crystal & space group & case & functional & remark & result \\
\hline
amorphous Lu–Ge–Te (13 at.% Lu, 11 at.% Ge and 76 at.% Te) & - & - & ML-r2SCAN with HSE06's shift & a learned potential made the glass; this method failed a lab check & estimated Tauc gap 0.75 eV \\
amorphous silicon calcium oxynitride (Si0.81Ca0.19O1.678N0.088) & - & - & ML-r2SCAN+rVV10 & a learned potential made the glass & formation energy E_f -2.93 eV per atom \\
CsCu2Ta4Ga12 & Pmmn & - & ML-r2SCAN & - & compression modulus 70 GPa \\
amorphous SiO2/HfO2 with a mixed-oxide dipole layer (50% Gd, 50% Nb) & - & - & ML-r2SCAN & a learned potential made the glass; this method failed a lab check; the HfO2 is largely crystalline & threshold voltage shift ΔVth -0.208 V \\
C14H18Br2N6O6Pd & P-1 & - & ML-r2SCAN+rVV10 & - & mh 11.8 m_0 \\
Ag2In2S3Te & C2 & Ag vacancy hopping, ion charge: 1, path: the easiest & ML-r2SCAN on a learned potential's paths & - & migration barrier 0.49 eV \\
Ge2LaRuV & P6_3/mmc & (11-22) surface plane & ML-r2SCAN & - & electron work function 3.75 eV \\
crystalline Hf3Sc/ZrO2 interface, with 7 interfacial O atoms per nm² & - & - & ML-r2SCAN & a learned potential made the glass; this method failed a lab check & effective metal work function 3.47 eV \\
1L antimonene on a Pb(100) electrode & - & - & ML-r2SCAN+rVV10 with HSE06 band edges & this method failed a lab check & n-type Schottky barrier 0.68 eV \\
Fe2Ni & Cmcm & (001) surface plane & ML-r2SCAN & - & surface energy γ 2.40 J/m2 \\
LaSi3Ta & P6_3/mmc & (10-12) surface plane & ML-r2SCAN & - & electron work function 3.96 eV \\
AlMg2 & P4/nmm & - & ML-r2SCAN & - & elastic shear modulus 27.7 GPa \\
4H-SiC channel with a Si0.9Al0.1O1.19N0.51 dielectric & - & - & ML-r2SCAN with hybrid band edges & a learned potential made the glass; this method failed a lab check & conduction-band edge of Si0.9Al0.1O1.19N0.51 above that of 4H-SiC 2.31 eV \\
C12H12N6O2 & P2_1/c & - & ML-r2SCAN+rVV10 & - & E_f -0.10 eV per atom \\
Zn0.5Hg0.5Se/Al0.5625Ga0.4375As0.625P0.375 heterojunction, strained to GaAs (001) & - & - & ML-HSE06 + SOC & this method failed a lab check & valence-band edge of Hg0.5Zn0.5Se above that of Al0.5625Ga0.4375As0.625P0.375 0.03 eV \\
As6Hf4Ni7 & R-3 & - & ML-r2SCAN & - & elastic shear modulus 65 GPa \\
NiO2Rh & R-3m & - & ML-r2SCAN+U & - & E_f -0.87 eV per atom \\
C2Nb2Ti & P-3m1 & - & ML-r2SCAN & - & electrical resistivity at 300 K 21.0 μΩ-cm \\
HfNa2O6Te & R-3 & - & ML-HSE06 & - & estimated bandgap energy 4.85 eV \\
Mn3Ni2O8 & C2/m & (100) surface plane & an ML model of the study of adsorption in HSE06 (starting from r2SCAN's structures) & - & H adsorption energy (HSE06) -0.59 eV \\
MgTe/Hg0.375Cd0.3125Mg0.3125Te heterojunction, strained to Hg0.5625Cd0.4375Te (001) & - & - & ML-HSE06 + SOC & this method failed a lab check & conduction-band edge of Hg0.375Cd0.3125Mg0.3125Te above that of MgTe -1.22 eV \\
CsCdAuS2 & Pcca & - & ML-r2SCAN+rVV10 & without LO-TO splitting & ω_max(Γ) 349 1/cm \\
amorphous Ge0.57Sc0.43Ox & - & - & ML-r2SCAN with HSE06's shift & a learned potential made the glass; this method failed a lab check & estimated Tauc gap 4.92 eV \\
P-42_1m AgYTe2(100) on top of F-43m GaAs(110) & - & - & ML-r2SCAN+rVV10 & this method failed a lab check & work of interfacial separation 0.48 J/m2 \\
Al0.4375In0.5625P/Ga0.0625In0.9375As heterojunction, strained to GaSb (001) & - & - & ML-HSE06 + SOC & this method failed a lab check & conduction-band edge of In0.9375Ga0.0625As above that of In0.5625Al0.4375P -0.83 eV \\
HfZr2O6 & P42/mnm & (001) surface & ML-r2SCAN & - & surface energy γ 1.53 J/m2 \\
amorphous Ni36P64 & - & - & ML-r2SCAN & a learned potential made the glass & density 4.70 g/cc \\
P6_3/mmc Mg(0001) on top of I-42d CuGaS2(110) & - & - & ML-r2SCAN+rVV10 & this method failed a lab check & work of interfacial separation 0.95 J/m2 \\
N2Pa3 & Pbcn & - & ML-r2SCAN & - & estimated bandgap energy 0.00 eV \\
In0.375Ga0.625As0.8125P0.1875/Al0.125Ga0.875As0.8125Sb0.1875 heterojunction, strained to GaAs (001) & - & - & ML-HSE06 + SOC & this method failed a lab check & conduction-band edge of Al0.125Ga0.875As0.8125Sb0.1875 above that of In0.375Ga0.625As0.8125P0.1875 0.33 eV \\
O31Pd6Sr9Te3Ti2 & P2_12_12_1 & - & ML-r2SCAN & - & elastic shear modulus 54 GPa \\
V20Cu5O43 & C2221 & - & ML-HSE06 & - & high-frequency relative permittivity 7.43 \\